Surrogate-model predictions for real and hypothetical materials (not first-principles results):

We ran ML-r²SCAN on CaRhO3 (Cmcm, orthorhombic) (remark: without LO-TO splitting) and found that its highest-frequency Γ mode without LO–TO splitting is 654 cm⁻¹. We ran ML-HSE06 on NaAcOTe (P4/nmm, tetragonal) and found that its estimated energy band gap is 3.2 eV. We ran ML-r²SCAN on largely disordered Hf3Rh on amorphous Al2O3 with 7 O/nm² between them (remark: a learned potential made the glass; this method failed a lab check) and found that its effective workfunction Φ_eff is 3.5 eV. We ran ML-r²SCAN on Ho2LuNbCuO8 (I41/a, tetragonal) (remark: 4f levels left out) and found that its estimated energy band gap is 1.3 eV. When a-Te27Ge19Se54 is calculated with an ML model of a learned potential, the density (d) is 4.5 g/cm3. We ran ML-r²SCAN on amorphous Ni75Zr15Ta10 (remark: a learned potential made the glass) and found that its formation energy per atom is -0.2 eV atom⁻¹. We ran an ML model of a learned potential on amorphous Si79Y21 oxide and found that its density (d) is 2.8 g/cm3. When Sb(0001) on CaWO4(001) (scheelite structure) is calculated with ML-r2SCAN+rVV10 with HSE06 band edges, the n-type barrier height is 1.4 eV. We ran ML-r2SCAN+rVV10 with HSE06 band edges on monolayer BiOCl on ZrSiSe (remark: this method failed a lab check) and found that its n-type barrier height is 0.2 eV. When P21/m TaSe3(001) on Fm-3m Pd(111) is calculated with ML-r2SCAN+rVV10 (remark: this method failed a lab check), the work of separation W_sep is 1.7 J m-2. When the (110) surface of Li3Zn4NbS8 (P-4) is calculated with ML-r²SCAN, the surface formation energy is 0.4 J m-2. We ran ML-r2SCAN+rVV10 on CoGa3(001) deposited on tetragonal YSi2(001) (remark: this method failed a lab check) and found that its work of separation W_sep is 2.5 J m-2. We ran ML-r2SCAN with HSE06's shift on amorphous 80.4SiO2–13.8ZrO2–5.8Al2O3 (mol%) (remark: a learned potential made the glass; this method failed a lab check) and found that its estimated band gap energy by the Tauc method is 6.0 eV. When Ac3Rh2 (R-3, rhombohedral) is calculated with ML-r²SCAN, the compression modulus is 47 GPa. We ran ML-r2SCAN+rVV10 on Cr(ClO3)(OH) (Pbcm, orthorhombic) and found that its shear modulus is 26 GPa. When Ga2B3P5 (I-4m2) is calculated with ML-r2SCAN+rVV10, the shear modulus is 107 GPa.